Crystal	Space group	Method	Resistivity–mean free path product along the best axis [×10⁻¹⁶ Ω m²]
ScLaNi₂	Cmcm, No. 63	ML-r2SCAN meta-GGA	11.5
La₃AlGe	Fmmm, No. 69	ML-r2SCAN meta-GGA	28.3
Tl₃Cr₂PaO₆	C2/m, No. 12	ML-r2SCAN+rVV10	23.7
NbV3Te8	P-6m2	ML-r2SCAN+rVV10	55.8
La₂NiIr₄Ga₃	P-4m2, No. 115	ML-r2SCAN meta-GGA	19.7
Y₄Ag₂AuSc	R-3m, No. 166	ML-r2SCAN meta-GGA	18.9
Cu2TiC	P63/mmc	ML-r2SCAN meta-GGA	13.7
BaZn₂Sn₂	P4/nmm, No. 129	ML-r2SCAN meta-GGA	16.6